Crystal	Symmetry	Method	Remark	Result
amorphous Si0.54Y0.35P0.11Ox	-	ML-r2SCAN+rVV10	a learned potential made the glass	formation energy -3.23 eV/atom
stack of two Nb2PtS6 monolayers	-	ML-r2SCAN+rVV10	this method failed a lab check	work of separation 0.352 J/m²
YLaSe3	Cmcm	ML-HSE06	-	estimated band gap 1.04 eV
Cd2Te3S	Pc	ML-r2SCAN+rVV10	-	estimated band gap 0.58 eV